Surrogate-model predictions for known or invented materials:

With ML-r2SCAN on a learned potential's paths, we obtain for silicon vacancy hopping in C49 ZrSi<sub>2</sub> (path: the easiest) a migration barrier of 0.32 eV.
With ML-r2SCAN+rVV10 with HSE06 band edges, we obtain for an Ag<sub>3</sub>Sn(001) [Pmmn]/hafnium(110) [Fd-3m] Schottky contact (remark: this method failed a lab check) an electron barrier of 0.95 eV.
Calculations on amorphous silicon phosphorus tellurium oxynitride (P/(Si+P+Te) = 0.27, Te/(Si+P+Te) = 0.23, N/(N+O) = 0.5) with ML-r2SCAN+rVV10 (remark: a learned potential made the glass) yield a density of 3.57 g/cm³.
With ML-r2SCAN meta-GGA, we obtain for PdAlIrO<sub>6</sub> (No. 163) a shear modulus of 105 GPa.
Calculations on Ti<sub>3</sub>Au on zinc telluride (001) with ML-r2SCAN with HSE06 band edges (remark: this method failed a lab check) yield an electron barrier of 1.22 eV.
With ML-r2SCAN meta-GGA, we obtain for the (100) surface of PdPtGe2 (Pmn21) a work function of 4.83 eV.
Calculations on amorphous Ga79Ti21 oxide with ML-r2SCAN meta-GGA (remark: a learned potential made the glass) yield a static dielectric constant of 13.6.
With ML-r2SCAN+rVV10, we obtain for CsK<sub>2</sub>AgCl<sub>4</sub> (No. 63) a mean electron effective mass of 0.50 m_e.